Approximate values from a learned model for possibly hypothetical materials:

ML-r²SCAN shifted to the HSE06 gap predicts that Li2Er2B2TeO10 (P21/c) has an α_dir(589 nm) of 0.0 per μm.